Estimates for ideal, clean interfaces

Formula	Functional	Remark	Work of separation [J/m²]
ErSb(100) [Fm3̄m] covered by PdTe(101̄0) [P6₃/mmc]	ML-predicted r²SCAN+rVV10	-	0.7
R-3m Sb(0001) on Pbam Y4C5(110)	ML-predicted r²SCAN+rVV10	-	1
Pt(111) [Fm3̄m] covered by LaCd(111) [Pm3̄m]	ML-predicted r²SCAN+rVV10	-	3.9
WB(001) [I4₁/amd] covered by TaNi₂(110) [I4/mmm]	ML-predicted r²SCAN+rVV10	-	5.3
ZnGa₂O₄(100) [Fd3̄m] covered by Th(100) [Fm3̄m]	ML-predicted r²SCAN+rVV10	this method failed a lab check: work of separation	3.4
Cr₂AlC(0001) [P6₃/mmc] covered by HfGe₂(010) [Cmcm]	ML-predicted r²SCAN+rVV10	-	4.3
R-3m Pt2Te3(0001) on F-43m GaAs(111)B	ML-predicted r²SCAN+rVV10	this method failed a lab check: work of separation	0.4
CsCuO(110) [Cmcm] covered by PtGe(001) [Pnma]	ML-predicted r²SCAN+rVV10	this method failed a lab check: work of separation	0.6
AlSb(100) [F4̄3m] covered by SiB₃(100) [Imma]	ML-predicted r²SCAN+rVV10	-	2.6
BaTiO₃(010) [Amm2] covered by CsPbBr₃(100) [Pm3̄m]	ML-predicted r²SCAN+rVV10	-	0.7
BeO(112̄0) [P6₃mc] covered by IrO₂(100) [P4₂/mnm]	ML-predicted r²SCAN+rVV10	this method failed a lab check: work of separation	0.4
MgAl₂Se₄(0001) [R3̄m] covered by LaMg₂(111) [Fd3̄m]	ML-predicted r²SCAN+rVV10	this method failed a lab check: work of separation	0.5
FeNi₃(110) [Pm3̄m] covered by Dy(101̄0) [P6₃/mmc]	ML-predicted r²SCAN+rVV10	-	3.7
LiCl(100) [Fm3̄m] covered by KF(100) [Fm3̄m]	ML-predicted r²SCAN+rVV10	-	0.3
Sc₂O₂S(0001) [P6₃/mmc] covered by SrSi₆N₈(010) [Imm2]	ML-predicted r²SCAN+rVV10	-	2.1
LiTl(110) [Pm3̄m] covered by WB(001) [I4₁/amd]	ML-predicted r²SCAN+rVV10	-	2
Pt₃Sn(111) bonded to corundum-structured Al₂O₃(0001)	ML-predicted r²SCAN+rVV10	this method failed a lab check: a work of adhesion's change between two substrates	1.2
TmIn₃(111) [Pm3̄m] covered by Zr(0001) [P6₃/mmc]	ML-predicted r²SCAN+rVV10	-	2.9
NaBr(100) [Fm3̄m] covered by Sn(110) [I4₁/amd]	ML-predicted r²SCAN+rVV10	this method failed a lab check: work of separation	0.3
TiO₂(112) [I4₁/amd] covered by TiGa₃(112) [I4/mmm]	ML-predicted r²SCAN+rVV10	this method failed a lab check: work of separation	1.2
Fm-3m Fe3Al(100) on Pm-3m UO3(100)	ML-predicted r²SCAN+rVV10	this method failed a lab check: work of separation	2.8
NdCd(111) [Pm3̄m] covered by PtTe(0001) [R3̄m]	ML-predicted r²SCAN+rVV10	-	1.9
NdAlO₃(101̄4) [R3̄c] covered by SiC(110) [F4̄3m]	ML-predicted r²SCAN+rVV10	-	3.1
RbLuS₂(0001) [R3̄m] covered by Au(100) [Fm3̄m]	ML-predicted r²SCAN+rVV10	this method failed a lab check: work of separation	0.4
Pnnm Zr2Se(010) on R-3m MoB2(01-12)	ML-predicted r²SCAN+rVV10	-	3.5
ZnSnF₆(011̄2) [R3̄] covered by FeNi₃(110) [Pm3̄m]	ML-predicted r²SCAN+rVV10	this method failed a lab check: work of separation	0.8
Ti₂AlC(0001) [P6₃/mmc] covered by Ti₂O(011̄1) [P3̄m1]	ML-predicted r²SCAN+rVV10	-	3.7
Fddd TiSi2(010) on Cmcm Pd3S(001)	ML-predicted r²SCAN+rVV10	-	3.2
Be(0001) [P6₃/mmc] covered by ZrC(100) [Fm3̄m]	ML-predicted r²SCAN+rVV10	-	2.3
Cu₃TaSe₄(100) [P4̄3m] covered by NbAs(001) [I4₁md]	ML-predicted r²SCAN+rVV10	this method failed a lab check: work of separation	1.7
ZnS(111)B [F4̄3m] covered by Ti₂GaN(0001) [P6₃/mmc]	ML-predicted r²SCAN+rVV10	this method failed a lab check: work of separation	3.2
P63/mmc Co(0001) on I-42d CuBSe2(110)	ML-predicted r²SCAN+rVV10	this method failed a lab check: work of separation	1.8